# ML estimates

ML-r2SCAN run on SrFe7Si2Ni2Au2 (P63mc) finished: permittivity at 633 nm (ε2) = 19.6
ML-r2SCAN run on La-Ir-Ga compound La6Ir2Ga (Immm, No. 71) finished: permittivity at 633 nm (ε2) = 19.6
ML-r²SCAN+rVV10 run on Sr4Ca4AsPAu6 (Ima2, No. 46) finished: permittivity at 633 nm (ε2) = 10.5
ML-r2SCAN run on SrMg2ScZn2RhAu (P1, No. 1) finished: permittivity at 633 nm (ε2) = 13.9
ML-r2SCAN run on SrIn2GeAs (I4mm, No. 107) finished: permittivity at 633 nm (ε2) = 18.7
ML-r2SCAN run on Ti-Co-In compound Ti4CoIn3 (P4/mmm, No. 123) finished: permittivity at 633 nm (ε2) = 18.7
ML-r2SCAN run on Ba-Ir-Sn compound BaIrSn3 (I4mm, No. 107) finished: permittivity at 633 nm (ε2) = 16.3
ML-r²SCAN+rVV10 run on lanthanum titanium telluride La2TiTe6 (Cmce, No. 64) finished: permittivity at 633 nm (ε2) = 8.1
ML-r2SCAN run on Y16Te6As3P3Se2 (P-6m2, No. 187) finished: permittivity at 633 nm (ε2) = 6.6
ML-r2SCAN run on Ti-Co-Ni-Rh compound TiCoNiRh (Pmmm, No. 47) finished: permittivity at 633 nm (ε2) = 47.7
ML-r2SCAN run on Sr2ScGaO6 (Fm-3m) finished: permittivity at 633 nm (ε2) = 0.8
ML-r2SCAN run on chromium nickel germanide CrNi10Ge (Fmmm, No. 69) finished: permittivity at 633 nm (ε2) = 25.9